ML-HSE06 gives Hg2P3I (space group C2/c) an estimated band gap of 1.64 eV.
ML-HSE06 predicts that BiBaSe₃ (space group P2₁2₁2₁) has an estimated band gap of 1.23 eV.
ML-HSE06 gives PtHg₃O₅ (space group P4/mbm) an estimated band gap of 0.75 eV.
ML-HSE06 gives Ca5BiSb4 (space group P4/mmm) an estimated band gap of 0.00 eV.
ML-HSE06 predicts that HgZnFr₂H₆ (space group P2₁/c) has an estimated band gap of 3.68 eV.
ML-HSE06 predicts that CuAgOS (space group P2₁/m) has an estimated band gap of 0.00 eV.
ML-GW (G₀W₀@r²SCAN) predicts that Cs4CeIn4Sn2O14 (space group C2/m) has an estimated band gap of 4.23 eV.
ML-HSE06 predicts that Ba₇Si₁₅Ge₂ (space group P4/mmm) has an estimated band gap of 0.03 eV.
ML-DD-r²SCANH with spin-orbit coupling predicts that Cd₇BaSe₈ (space group P4̄m2) has an estimated band gap of 1.91 eV.
ML-HSE06 predicts that TaLiSiTe₃O₁₁ (space group P2₁/c) has an estimated band gap of 4.51 eV.
ML-HSE06 gives AcAlO3 (space group P-1) an estimated band gap of 5.57 eV.
ML-HSE06 predicts that LiB₃C₃N₂ (space group Pnma) has an estimated band gap of 1.65 eV.